Estimated by a model fitted to DFT

ML-predicted r²SCAN+rVV10 predicts that Pnma PdGe(101) on R-3c Ti2O3(0001) has a work of separation of 2.04 J m⁻².

ML-predicted r²SCAN+rVV10 gives orthorhombic perovskite NdRhO3(100) covered by body-centered cubic tungsten(110) (remark: this method failed a lab check: work of separation) a work of separation of 4.23 J m⁻².